A machine-learned model estimated all of the following values to approximate the stated functional; they are not calculations or measurements. Some random noise has been added.

We report the estimated DFT (r2SCAN) relaxed work of separation (impurity left on the energetically preferred surface) for LaScO₃(100) coated with Al(001), with Cl at 0.58 monolayer coverage at the boundary (remark: not checked against measurements) as 1.1 J m-2.
The short answer is that the estimated DFT (r2SCAN) relaxed work of adhesion for the W(110)/Sr-terminated SrVO₃(001) interface with 8.0 atoms/nm² of F (remark: not checked against measurements) is 0.84 J m-2.
Estimated r²SCAN+rVV10 relaxed interfacial work of separation for an interface holding 7.2 S atoms per square nanometre between Ni(001) and RuO₂(100) (remark: this method has passed no lab check, and failed one on pairs that react): about 0.6 J m-2.
The estimated DFT (r2SCAN) functional places the work of separation after relaxation for the Sn(100)/GaN(101̄0) interface with a sheet density of 1.2e15 F atoms per cm² (remark: not checked against measurements) at 1.5 J m-2.
Checked the estimated DFT (r2SCAN) interfacial work of separation for an overlayer of Al(001) on Al-terminated AlB₂(0001) with 6.4 atoms/nm² of F at the buried interface (remark: not checked against measurements) and got 0.8 J m-2.
If you need the relaxed separation energy per unit area for the Sb(0001)/Ti-terminated Ti₂SnC(0001) interface with F impurities at 5.8e14 cm⁻² (remark: this method has passed no lab check, and failed one on pairs that react), estimated r²SCAN+rVV10 gives 1.04 J m-2.
The estimated r²SCAN+rVV10 prediction for the relaxed film-substrate work of separation of HfSiO₄(100) coated with Cu(111), with 1/4 ML of B at the boundary (remark: this method failed a lab check: a work of adhesion's change between two substrates) is 0.7 J m-2.
Method: estimated DFT (r2SCAN); property: interfacial work of separation (both surfaces relaxed, impurity retained by the one that binds it more strongly); structure: SnO₂(110) coated with Ni(111), with O at a dose of 9.3e14 cm^-2 at the boundary (remark: not checked against measurements); value: about 0.49 J m-2.
Going by estimated DFT (r2SCAN), the relaxed adhesion energy (work per area to split the interface, minimized over which surface keeps the impurity) for Os(0001) in contact with Ni₂Si(210) across an interface containing S impurities at 1.2e15 cm⁻² (remark: not checked against measurements) should be 1.5 J m-2.
[estimated DFT (r2SCAN)] The relaxed separation energy per unit area for an interface holding O at 1/2 monolayer coverage between Pt(001) and RuO₂(110) (remark: not checked against measurements) is 1.1 J m-2.
For the interfacial work of separation for Rh(111) on LaAlO₃(101̄4) with 6.6 Mg atoms per square nanometre trapped beneath the film (remark: this method failed a lab check: a work of adhesion's change between two substrates), the estimated r²SCAN+rVV10 value is 1.43 J m-2.
Our estimated r²SCAN+rVV10 estimate of the relaxed separation energy per unit area for the Zn(0001)/AlF₃(011̄2) boundary decorated with N at a coverage of 0.87 ML (remark: this method failed a lab check: a work of adhesion's change between two substrates) is 0.29 J m-2.
